Estimates from a network trained on simulations for known or invented materials (not first-principles results).

| Formula | Case | Method | Solution energy E_sol (elemental solute reference) [eV] |
|---|---|---|---|
| bcc niobium metal | Al in dilute solid solution | ML-r2SCAN meta-GGA | -0.75 |